Machine-learning estimates, not calculations

1. In2O3(100) covered by Nb5Se4(100): surrogate r2SCAN+rVV10 (remark: this method failed a lab check: work of separation) separation work 1.36 J m⁻²
2. Pt2Ge(10-10) covered by V3Si(110): surrogate r2SCAN+rVV10 separation work 5.2 J m⁻²